Machine-learning estimates, not calculations

Pm-3m TbHg(100) on P21/m ZrSe3(001) / ML-predicted r2SCAN+rVV10 (remark: this method failed a lab check: work of separation) / work of separation 2.57 J/m²